ML estimates for possibly hypothetical materials (not first-principles results).

When non-crystalline Ta₃₃.₈O₂₉.₈N₃₆.₄ is calculated with ML-r2SCAN+rVV10 (remark: a learned potential made the glass), the Young's modulus is 147 GPa.
When non-crystalline Si₃₅.₅B₆.₈O₁₁N₄₆.₈ is calculated with ML-r2SCAN+rVV10 (remark: a learned potential made the glass), the Young's modulus is 219 GPa.
When triclinic Sr₆Sn₃Ge₃Se₄S₈ [P1̄] is calculated with ML-r2SCAN+rVV10, the electron effective mass m* is 0.37 m_e.
When C2/m TaAs2(100) on P-3m1 La2O3(01-11) is calculated with ML-r2SCAN+rVV10 (remark: this method failed a lab check), the work of separation (WoS) is 1.21 J m-2.